Learned estimates of DFT results for known or invented materials (not simulated directly):

Task: estimate the ML-r²SCAN result for LaMgCuGa [F-43m].
Answer: plasma frequency ω_p 5.04 eV

Q: What does ML-r²SCAN+rVV10 give for C16H18S2 [P-1]?
A: The hole effective mass is 4.4 mₑ.